Machine-learning estimates, not calculations

Q: What does ML-estimated r2SCAN+rVV10 give for SrTiO3 (110) covered by CuInO2 (11-20)?
A: The work of interfacial separation is 1.06 J/m^2.

Task: estimate the ML-estimated r2SCAN+rVV10 result for CuAl (10-1) covered by CoAl (110).
Answer: work of interfacial separation 3.34 J/m^2

Task: estimate the ML-estimated r2SCAN+rVV10 result for R-3m Bi3Se4(0001) on Fm-3m ThN(100).
Answer: work of interfacial separation 1.87 J/m^2

Task: estimate the ML-estimated r2SCAN+rVV10 result for BaNb2O6 (001) covered by Pt2Si (100) (remark: this method failed a lab check: work of separation).
Answer: work of interfacial separation 1.05 J/m^2